These calculated values have been blurred a little, so none is exact.

Next is hafnium disulfide/CdPSe$_{3}$ bilayer (remark: this method failed a lab check: barrier for holes), where approximate r²SCAN+rVV10 with HSE06 band edges puts the hole barrier from CdPSe$_{3}$ into HfS$_{2}$ at 0.40 eV.
The approximate DFT (r2SCAN) number for the ideal work of separation with unrelaxed surfaces of a-ZrO$_{2}$ covered by Co$_{3}$Mn (remark: a learned potential made the glass) is about 2.00 J m-2.
The approximate r²SCAN+rVV10 with HSE06 band edges result for the electron barrier from MoTeSe into CaI$_{2}$ of calcium iodide/MoTeSe bilayer is about 1.52 eV.
What does approximate DFT (r2SCAN) give for the energy of the highest saddle point for an impurity jump of vacancy-assisted diffusion of substitutional arsenic on silicon sites in fluorite-type NiSi$_{2}$? 1.63 eV.
The approximate DFT (r2SCAN) functional places the ΔE relative to the closest pair (lowest found, q = +4, d = 4.54 Å) for a silicon–vacancy defect pair (Si$_\text{Ga}$–Vac$_\text{N}$) in GaN (remark: Si_Ga–v_N(+4) may not be converged) at about -0.67 eV.
Going by approximate hybrid DFT (HSE06), the interfacial segregation energy relative to bulk GaN for substitutional Ge on the Al or Ga site at the Al$_{0.25}$Ga$_{0.75}$N/GaN(0001) heterointerface (areal density 2.85 × 10¹⁴ cm⁻²) should be 0.03 eV.
Entry for the junction between GaP$_{0.5625}$As$_{0.4375}$ and Ge$_{0.96875}$Si$_{0.03125}$, pseudomorphic on GaAs$_{0.3125}$P$_{0.6875}$(110): approximate HSE06 + SOC hole barrier from GaAs$_{0.4375}$P$_{0.5625}$ into Si$_{0.03125}$Ge$_{0.96875}$ = -1.1 eV.
With exchange and correlation described by approximate DFT (r2SCAN), the interfacial segregation energy relative to bulk In$_{0.5}$Ga$_{0.5}$P for substitutional Bi on the As or P site at the In$_{0.5}$Ga$_{0.5}$P/GaAs(001) heterointerface (areal density 1.56 × 10¹⁴ cm⁻²) is about -0.1 eV.
Approximate DFT (r2SCAN) | Cr in W at 500 K | Gibbs free energy of grain boundary segregation | -0.7 eV
In the approximate r²SCAN+rVV10 with HSE06 band edges description of P-3m1 Ge2Sb2Te5(0001) on Fm-3m LaP(100), the hole barrier from Ge$_{2}$Sb$_{2}$Te$_{5}$ into LaP is about -0.41 eV.
The approximate DFT (r2SCAN) prediction for the three-dimensional migration energy of vacancy-assisted diffusion of substitutional germanium on gallium sites in GaAs (q = -2) is 2.19 eV.
